Approximate values: calculated results with some random noise added.

The table lists the approximate r²SCAN+rVV10 work of separation for Cr (110) bonded to Li-terminated LiAlO₂ (101) (remark: this method failed a lab check: a work of adhesion's change between two substrates) as about 0.79 J/m².
Note on interstitial N next to a Si atom occupying an Al lattice site in wurtzite AlN (P6₃mc): binding energy (positive if they attract) (Si_Al(+1) + N_i(0) → Si_Al–N_i(+1)) with approximate PBE0 is about 0.6 eV.
Turning to an Y atom occupying a Hf lattice site next to an Y atom occupying a Hf lattice site in ZrHfO₄ (Pc, ordered arrangement of the alloy atoms), the approximate HSE06 transition level above valence band (0/-2) amounts to 1.12 eV.
Result for Al substituting for Si in the film (site 1, 2 Ge and 2 Si neighbors) of the amorphous Ti₀.₅₀(Si,Ge)0.50/Si₀.₅Ge₀.₅ contact (sample 11), approximate HSE06 + SOC level, segregation energy from the bulk: -1.01 eV.
The approximate r²SCAN+rVV10 with HSE06 band edges functional places the electron barrier for Hf (101̄0) [P6₃/mmc] on CsAgO (100) [I4/m] (remark: this method failed a lab check: a barrier's change between two metals on one substrate) at 0.57 eV.
The value we adopt for the approximate HSE06 + SOC hole barrier from the first layer into the second of the Mg₀.₃₇₅Zn₀.₆₂₅S/GaP₀.₄₃₇₅As₀.₅₆₂₅ heterojunction on a (110) ZnS₀.₄₃₇₅Se₀.₅₆₂₅ substrate is -1.9 eV.
For a system consisting of Cd in Ag at 550 K, the approximate r2SCAN free energy of segregation to grain boundaries is 0.1 eV.
Estimated migration barrier (along [0 0 1]) for Cr interstitial migration in β-Si₃N₄ (2+ charge state, unpaired electrons: 4) (approximate r2SCAN): 0.95 eV.
Approximate r²SCAN+rVV10 with HSE06 band edges | HfSeS on HfS2 (remark: this method failed a lab check: barrier for holes) | hole barrier from the lower sheet into the upper | about -0.6 eV
